Estimates, from a fitted model

Columns: ML-estimated band gap [electron volts]; ML-estimated formation enthalpy [eV/atom]; ML-estimated fusion temperature [K]
Rb4SrSe3, 2.8 -1.51 1179
Zr(WS4)2, 1.7 -0.76 1145
Al0.93B0.07N, 5.9 -1.59 2304
Er0.3Lu0.7O4V, 3.7 -3.14 1987
K3Fe3Si7S20, 2.3 -0.98 1127
Li1.19ZnCu0.81SnS4, 2.0 -0.86 1189
Mg2YAsO6, 5.2 -2.87 1866
Ge0.81C0.19O (P63mc), 3.3 -1.34 943